Values estimated by a neural network for known or invented materials

ML-r2SCAN with HSE06 band edges predicts that a native yttrium interstitial in Y₄Rh₂O₉ in P2₁/c (in the growth limit that most favours this defect) (remark: further charges may be stable) has a defect formation enthalpy with the Fermi energy at midgap of 5.9 eV.
ML-r2SCAN+rVV10 with HSE06 band edges predicts that substitutional nitrogen on the tellurium site in MgCd₂Te₃ in Cc (in the growth limit that most favours this defect) (remark: further charges may be stable) has a defect formation enthalpy with the Fermi energy at midgap of 2.1 eV.